Estimates, from a fitted model

Columns: ML-estimated band gap [electron-volts]; ML-estimated enthalpy of formation [eV/atom]
sodium mercury sulfide (Na$_2$Hg$_2$S$_3$) | 2.44, -0.70
YbV2BrO9 | 2.69, -2.1
KGaP2S7 | 3.19, -0.69
Sr$_3$La(PO$_4$)$_3$ | 7.35, -3.3
europium niobium oxide (Eu$_3$Nb$_2$O$_9$) | 3.60, -3.3
NaBaAs | 1.11, -1.0
Ca0.45Fe0.55O (Fm-3m) | 2.05, -2.3
Ba$_6$Ga$_2$Se$_{11}$Si | 2.40, -1.7
Pb$_2$Se$_3$O | 0.78, -0.55
Ga$_{0.999}$S$_{0.999}$B$_{0.002}$ | 2.56, -1.1
lanthanum beryllium phosphide (LaBe$_3$P$_3$) | 0.45, -0.8
Cd(BiS$_3$)$_2$ | 1.15, -0.36
cesium barium fluoride (CsBaF$_3$) | 9.84, -3.6
Ga$_3$Te$_{2.26}$Se$_{0.74}$ | 1.54, -0.60
Be$_3$AsClO$_4$ | 5.41, -2.4
Na2NiSi3O8 | 4.90, -2.7